the Sr<sub>3</sub>Sn<sub>4</sub>As<sub>4</sub>(107) surface (Immm, #71) was studied in ML-RPBE, where its OH adsorption energy using the revised PBE functional of Hammer, Hansen and Nørskov equals -0.68 eV.
Within ML-r²SCAN+rVV10, 1L-PtTe<sub>2</sub> supported on Ti(0001) is found to have an unrelaxed separation energy per unit area of 2.27 J/m².
Mg<sub>3</sub>SnTe<sub>4</sub> (P4/mmm, #123) was studied in ML-HSE06, where its high-frequency dielectric constant equals 14.7.
LaMg<sub>6</sub>In<sub>2</sub> (P4/mmm, #123) was studied in ML-r2SCAN, where its plasma energy ħω_p equals 4.62 eV.
Within ML-r2SCAN, La2BiO2 (I4/mmm) is found to have a plasma energy ħω_p of 4.16 eV.
melt-quenched amorphous Zr<sub>15.5</sub>La<sub>10.9</sub>Si<sub>5.6</sub>Ti<sub>3.2</sub>O<sub>64.9</sub> was studied in ML-r²SCAN+rVV10 (remark: a learned potential made the glass), where its energy of formation ΔE<sub>f</sub> equals -3.58 eV per atom.
the Nb<sub>6</sub>C<sub>5</sub>–4H-SiC(0001) interface was studied in ML-r2SCAN, where its interfacial energy σ equals 1.58 J/m².
The (100) surface of Hf3Ga2Sb (Pbcm) was studied in ML-RPBE, where its DFT-RPBE adsorption energy E<sub>ads</sub> of H equals -0.71 eV.
melt-quenched amorphous Si<sub>22.4</sub>Ge<sub>8.6</sub>Sr<sub>3.4</sub>O<sub>65.5</sub> was studied in ML-r²SCAN with HSE06's shift (remark: a learned potential made the glass; this method failed a lab check), where its estimated E<sub>g</sub> (Tauc) equals 5.71 eV.
Within ML-r2SCAN, the ScGaHfO<sub>5</sub>(111) surface (Pm, #6) is found to have a surface energy γ of 1.18 J/m².
Within ML-r2SCAN, an isolated Ti solute atom in bcc cobalt is found to have a solution energy referenced to the solute's elemental chemical potential of -0.91 eV.
melt-quenched amorphous GeSbSe (atomic ratio Ge:Sb:Se = 29:11:60) was studied in ML-r²SCAN+rVV10 (remark: a learned potential made the glass), where its Young modulus equals 19.9 GPa.
Within ML-r²SCAN+rVV10, C<sub>25</sub>H<sub>20</sub>N<sub>2</sub>O<sub>8</sub> (P1, #1) is found to have a hole mass of 11.1 m0.
Within ML-r²SCAN+rVV10 with HSE06 band edges, HoTe(100)/K<sub>2</sub>Pt(111) (remark: this method failed a lab check; 4f levels left out) is found to have an E<sub>c</sub> − E<sub>F</sub> at the interface of 0.17 eV.
InAs/In0.6875Al0.3125As on In0.125Ga0.875Sb(001) was studied in ML-HSE06 with spin–orbit coupling (remark: this method failed a lab check), where its VBO (InAs − In<sub>0.6875</sub>Al<sub>0.3125</sub>As) equals 0.03 eV.
Pd<sub>4</sub>SnGa<sub>12</sub> (Im-3, #204) was studied in ML-r2SCAN, where its incompressibility equals 94 GPa.
NaPrF<sub>4</sub> (P1, #1) was studied in ML-r2SCAN, where its isotopically pure average lattice thermal conductivity at 300 K (r2SCAN, BTE) equals 1.96 W m⁻¹ K⁻¹.
Ag<sub>2</sub>CeSnSe<sub>4</sub> (P2/m, #10) was studied in ML-r²SCAN+rVV10, where its ΔE<sub>f</sub> equals -0.84 eV per atom.
K2MgBr8 (C2/m) was studied in ML-r²SCAN+rVV10, where its hole mass equals 1.93 m0.
Within ML-r2SCAN, Cs3TaF8 (C2) is found to have a hole mass of 28.7 m0.
Within ML-optB86b-vdW, KTmBr<sub>4</sub> (C2/c, #15) (remark: 4f levels left out) is found to have an estimated VBM–CBM gap of 3.96 eV.
A substitutional oxygen impurity at the fluorine site in AsSF (P2<sub>1</sub>/m, #11) was studied in ML-HSE06 (remark: further charges may be stable), where its transition level ε(0/-) measured from the VBM equals 1.14 eV.
the VAl(001) surface (P4/mmm, #123) was studied in ML-r2SCAN, where its surface energy γ equals 2.39 J/m².
Within an ML model of a dielectric-dependent hybrid with spin–orbit coupling, La0.5Y0.5InO3/KNbO3 on GdScO3(001) (remark: this method failed a lab check) is found to have a VBO (La<sub>0.5</sub>Y<sub>0.5</sub>InO<sub>3</sub> − KNbO<sub>3</sub>) of 0.10 eV.